ML estimates (not calculations)

Calculations on La$_{4}$CO$_{2}$Se (P2/m) with ML-DFT-r2SCAN yield an imaginary part of the dielectric constant due to interband transitions at 0.5 eV of 20.0.
Calculations on Np$_{2}$In$_{4}$Ni$_{12}$Ge$_{3}$ (P1) with ML-DFT-r2SCAN yield an imaginary part of the dielectric constant due to interband transitions at 0.5 eV of 88.
Calculations on BaCaHf$_{5}$Sc$_{5}$ (P1) with ML-DFT-r2SCAN yield an imaginary part of the dielectric constant due to interband transitions at 0.5 eV of 57.
With ML-DFT-r2SCAN, we obtain for MgZn$_{2}$Au$_{2}$ (I4/mmm) an imaginary part of the dielectric constant due to interband transitions at 0.5 eV of 52.